Surrogate-model predictions for known or invented materials:

formula	symmetry	case	theory	remark	result
AgSbSe₂	C2/c	-	ML-r2SCAN+rVV10	-	DOS effective mass m_d* of the conduction band 0.96 m_e
LuGe₂BiS₆	P6₃/m	-	ML-r2SCAN shifted to the HSE06 gap	-	birefringence Δn at long wavelengths 0.114
Al-Cr-W compound Al₆Cr₅W₅	P-4m2	-	ML-r2SCAN	-	bulk resistivity times mean free path along the axis where the product is largest 79 ×10⁻¹⁶ Ω m²
GeNb₂O₇	Pnna	-	ML-r2SCAN	-	Young's modulus 176 GPa
potassium beryllium oxide (K₄Be₃O₅)	C2	-	ML-r2SCAN	-	Young's modulus 63 GPa
CuCl2·2H2O	Pmna	-	ML-r2SCAN+U and HSE06	-	sum of infrared (IR) band intensities 6320 km/mol
film of hexagonal WB₂(0001) on orthorhombic InI(010)	-	-	ML-r2SCAN+rVV10 with HSE06 band edges	this method failed a lab check	φ_Bp 0.84 eV
R-3 MgTiO3(0001) on Immm RbO(011)	-	-	ML-r2SCAN+rVV10	-	potential step due to the interface dipole 1.89 eV
Sr-Ca-Cu compound SrCa₃Cu₈	R3m	-	ML-r2SCAN	-	elastic modulus c12 52 GPa
NiTa₂(NH₃)₂O₆	Pnma	-	ML-r2SCAN+U	-	magnetic moment 0.001 μ_B/atom
C₁₄H₁₀F₂O₄PtS₄	P-1	-	ML-r2SCAN+rVV10 shifted to the HSE06 gap	-	static index of refraction (electronic only) 2.27
scandium rhodium germanide (Sc₂Rh₁₂Ge₇)	P-3	-	ML-r2SCAN	-	plasmonic quality factor −ε_1/ε_2 at 633 nm 0.08
AlCo₉GeN	Pnma	neutral vacant N site, N-rich chemical potentials	ML-r2SCAN	-	ΔM_net 1.48 Bohr magnetons
Zr₂Sc₄Zn₂NiAg₆	P1	-	ML-r2SCAN	-	imaginary part of the dielectric constant due to interband transitions at 1 eV 32.4
rubidium niobium oxide (RbNbO₃)	R-3c	-	ML-r2SCAN	-	widest gap in the phonon density of states 69 cm⁻¹
NbS₂Cl₂	C2/m	-	ML-r2SCAN+rVV10	-	F_vib(200 K) 29.2 meV/atom
Ti-Ni compound Ti₂Ni₇	P-62m	-	ML-r2SCAN	-	spin polarization of the current 4 %
barium platinum gold oxide (Ba₁₂Pt₄Au₃O₁₅)	I4/mmm	-	ML-r2SCAN	-	CIELAB lightness L* 48.9
Hf4TiNb3N8	R-3m	-	ML-r2SCAN	-	lowest bare plasma energy over all polarisations 5.93 eV
Ba-Pd-Ag-Mg compound Ba₂Pd₃AgMg₄	P-4m2	-	ML-r2SCAN	-	ε′(633 nm) -10.6
IMoIr₆	P-6m2	-	ML-r2SCAN	-	smallest intraband plasma frequency 2.60 eV
Th-Al-Ni compound ThAlNi₄	Cmcm	-	ML-r2SCAN	-	volume magnetization μ_0M 0.020 T
La-Pd-Fe compound LaPdFe	Pnma	-	ML-r2SCAN	-	imaginary part of the dielectric function at 633 nm 19.8
barium niobium oxide (Ba₄Nb₂O₉)	P321	-	ML-HSE06	-	magnetic moment 0.000 μ_B/atom